Formula, Space group, Case, Method, Remark, Result
Sr14Ca2Sc7Ni8Bi, Fm-3m, -, ML-PBEsol, -, estimated band gap 0.0 eV
BaTm6Si7O24, P21/m, -, ML-r2SCAN, -, hole mass 11 m_e
glassy 79.8SiO2–16.6MgO–3.6Al2O3 (mol%), -, -, ML-r2SCAN+rVV10, a learned potential made the glass, density 2.4 g/cm³
interface between TaPd2 and CdSe(0001), -, -, ML-r2SCAN with HSE06 band edges, this method failed a lab check, electron barrier -0.3 eV
CsRb4H5, Immm, -, ML-r2SCAN+rVV10, -, hole mass 1.0 m_e
WSe2 monolayer on an Y(10-10) electrode, -, -, ML-r2SCAN+rVV10, -, unrelaxed work of separation 1.9 J/m²
"crystalline Ag3Ta–a-HfO2 interface, with 2 O/nm² at the interface", -, -, ML-r2SCAN, a learned potential made the glass, unrelaxed work of separation 2.7 J/m²
Li2GaRhF8, P21212, -, ML-r2SCAN, -, shear modulus 36 GPa
KCu2Se4, I-42m, -, ML-r2SCAN+rVV10, -, bulk modulus 29 GPa
BaTa8S14, Pbam, -, ML-HSE06, -, estimated band gap 0.3 eV
glassy Ge39Te45Se16, -, -, ML-r2SCAN with HSE06's shift, a learned potential made the glass; this method failed a lab check, estimated Tauc gap 0.6 eV
Fr2ZnP2, Cmcm, -, ML-HSE06, -, estimated band gap 1.4 eV
TlCuFe2Se2Te2, I-4m2, -, ML-r2SCAN, -, estimated band gap 0.4 eV
CaCo3Sn2Te6I4, I4mm, -, ML-r2SCAN+rVV10, -, plasma frequency 1.6 eV
Be8Se7S, F-43m, "S and Se on each other's sites, charge: 0", ML-r2SCAN, -, energy to exchange two nearby atoms -0.1 eV
K3TmSi2O7, P63/mcm, -, ML-r2SCAN, without LO-TO splitting, highest zone-center phonon frequency 1085 cm⁻¹
amorphous SiO2/HfO2 gate stack with 75% Sr–25% V oxide dipole layer, -, -, ML-r2SCAN, a learned potential made the glass; this method failed a lab check; the HfO2 is largely crystalline, threshold shift -0.92 V
Sc4Al2O9 (0001) surface, P-3c1, -, ML-RPBE, -, adsorption energy of CO by RPBE -0.4 eV
CaFe2O4-type SrIn2O4(001)/hexagonal Si3N4(10-10), -, -, ML-r2SCAN+rVV10, this method failed a lab check, work of separation 2.5 J/m²
Ba5SrO6, C2/m, Nd_Sr, ML-HSE06, further charges may be stable; 4f levels left out, transition level above valence band (+1/0) 3.5 eV
Ba2ThS4, Pbam, -, ML-HSE06, -, estimated band gap 3.3 eV
K2Bi2Au2Se4I11, P-1, -, ML-r2SCAN+rVV10, -, hole mass 2.4 m_e
glassy B45C55 (mass density 2.608 g cm⁻³), -, -, ML-r2SCAN+rVV10, a learned potential made the glass, formation energy 0.4 eV/atom
GaS monolayer on a Nb(110) electrode, -, -, ML-r2SCAN+rVV10, -, unrelaxed work of separation 4.6 J/m²
CuAu2O4, I41/a, -, ML-HSE06, -, estimated band gap 2.5 eV
Y12TiO20, I23, "Nb on Ti's site, in the growth that favours it most", ML-r2SCAN with HSE06 band edges, further charges may be stable, formation energy with Fermi level in mid gap -0.4 eV
interface between Nb and Cd2SeTe(001), -, -, ML-r2SCAN, -, interface energy 0.2 J/m²
"junction between Sr0.5Pb0.5HfO3 and CaSnO3, pseudomorphic on SrTiO3(001)", -, -, an ML model of a dielectric-dependent hybrid with spin–orbit coupling, this method failed a lab check, hole barrier from the first layer into the second 1.7 eV
HfTiC, Pmn21, -, ML-r2SCAN, -, shear modulus 98 GPa
amorphous SiO2/HfO2 gate stack with 50% Mg–50% Sc oxide dipole layer, -, -, ML-r2SCAN, a learned potential made the glass; this method failed a lab check; the HfO2 is largely crystalline, threshold shift -0.26 V
glassy 46.4ZrO2–43.3SiO2–7.2TiO2–3.1Ta2O5 (mol%), -, -, ML-r2SCAN+rVV10, a learned potential made the glass, Young's modulus 92 GPa
ω-hafnium, -, dilute solid solution of chromium, ML-r2SCAN, -, heat of solution from its element 0.9 eV